# Approximate values from a learned model for possibly hypothetical materials

| Formula | Symmetry | System | Theory | Remark | Result |
|---|---|---|---|---|---|
| crystalline ScCdC$_{2}$ on top of a-Al$_{2}$O$_{3}$ | - | - | ML-r2SCAN meta-GGA | a learned potential made the glass; this method failed a lab check | effective work function 3.64 eV |
| tetragonal XeF$_{2}$ (101) covered by InSe (0001) [P6$_{3}$/mmc] | - | - | ML-r2SCAN+rVV10 with HSE06 band edges | - | valence band offset E$_{v}$(InSe) − E$_{v}$(XeF$_{2}$) 2.82 eV |
| Ru$_{3}$Al$_{2}$Si$_{3}$ | #2 | substitutional carbon on the silicon site, at the chemical potential limit most favorable to the defect | ML-r2SCAN with HSE06 band edges | further charges may be stable | formation energy for E$_{F}$ in the middle of the band gap 3.18 eV |
| Rb$_{6}$Li$_{6}$LaNdSb$_{3}$As$_{3}$ | #2 | - | ML-r2SCAN meta-GGA | without LO-TO splitting | maximum zone-center phonon frequency (no LO-TO splitting) 385 cm^-1 |
| Ba$_{2}$CaAl$_{2}$P$_{4}$ | #12 | substitutional yttrium on the calcium site | ML-HSE06 hybrid DFT | further charges may be stable | transition level ε(1+/0) measured from the VBM 1.00 eV |
| Ru (10$\bar{1}$1)/single-layer α-In$_{2}$Se$_{3}$ (tetrahedral In down) junction | - | - | ML-r2SCAN+rVV10 | - | ideal work of separation (unrelaxed) 4.20 J m⁻² |
| LaGa$_{0.25}$Sc$_{0.75}$O$_{3}$/La$_{0.5}$Y$_{0.5}$Al$_{0.25}$Sc$_{0.75}$O$_{3}$ heterojunction, pseudomorphic on Sr$_{0.5}$Ca$_{0.5}$ZrO$_{3}$(001) | - | - | an ML model of a dielectric-dependent hybrid + spin-orbit coupling | this method failed a lab check | valence band offset E$_{v}$(LaGa$_{0.25}$Sc$_{0.75}$O$_{3}$) − E$_{v}$(La$_{0.5}$Y$_{0.5}$Al$_{0.25}$Sc$_{0.75}$O$_{3}$) -0.02 eV |
| Be$_{2}$SiO$_{4}$ | #14 | vacant oxygen site | ML-r2SCAN with HSE06 band edges | further charges may be stable | transition level ε(0/1−) measured from the VBM 7.37 eV |
| CaMgPd(101) | #62 | - | an ML model of the study of adsorption in HSE06+D4 (starting from r2SCAN's structures) | - | HSE06+D4 adsorption energy of nitrogen -0.54 eV |
| PdAuSb$_{3}$(211) | #6 | - | ML-r2SCAN meta-GGA | - | WF 4.59 eV |
| YNbO$_{4}$ | #141 | - | ML-r2SCAN meta-GGA | without LO-TO splitting | maximum zone-center phonon frequency (no LO-TO splitting) 883 cm^-1 |
| Fe(110) on PbF2(110) (fluorite structure) | - | - | ML-r2SCAN+rVV10 | this method failed a lab check | ideal work of separation (W$_{sep}$) 0.93 J m⁻² |
| Ba$_{3}$Rh$_{8}$B$_{6}$(111) | #69 | - | ML-r2SCAN meta-GGA | - | WF 2.61 eV |
| LiCuUS$_{3}$ | #63 | - | ML-r2SCAN meta-GGA | - | CBM effective mass 3.3 m_0 |
| Fr$_{2}$AgCl$_{3}$(101) | #62 | from the bulk band edges | ML-HSE06 hybrid DFT | - | ionization energy 5.84 eV |
| I41md NbP(001) on F-43m SiGe(110) | - | - | ML-r2SCAN+rVV10 with HSE06 band edges | this method failed a lab check | electron injection barrier 0.88 eV |